Estimated by a model fitted to DFT

crystal  space group  case  functional  remark  result
4H-SiC  -  nearest-neighbour configuration of P on the Si sublattice and Ti at a site normally held by C  ML-HSE06  shallow levels aren't counted  CBM-referenced depth of ε(+2/+1) 2.81 eV
polar orthorhombic HfO2  -  nearest-neighbour configuration of Ca on the Hf sublattice and Li at a site normally held by Hf  surrogate HSE06  shallow levels aren't counted  transition level below conduction band (-2/-3) 4.38 eV
hafnon, HfSiO4  -  first-neighbour pair formed by interstitial Be and a single H interstitial  ML-predicted HSE06  shallow levels aren't counted  charge transition level (+3/+1) below the conduction band minimum 3.88 eV
Hf0.5Zr0.5O2 in hafnia's polar orthorhombic form, with Hf and Zr in alternate (001) planes  -  single Na atom replacing Hf next to one O atom in an interstitial position  surrogate HSE06  shallow levels aren't counted  distance of the +1/0 level below the conduction band 4.47 eV
C-type Y2O3  -  complex of indium at an yttrium site and sodium at an yttrium site  ML-HSE06  shallow levels aren't counted  transition level below conduction band (0/-1) 4.56 eV
β-Ga2O3  C2/m  complex of iodine substituting for oxygen and tin substituting for gallium  ML-estimated HSE06  shallow levels aren't counted  distance of the +4/+3 level below the conduction band 4.02 eV
bulk 2H-MoS2  -  Mg in place of one Mo atom paired with substitutional Sn on the Mo sublattice  ML-predicted HSE06  shallow levels aren't counted  -1/-2 transition level relative to the CBM (downward) 0.86 eV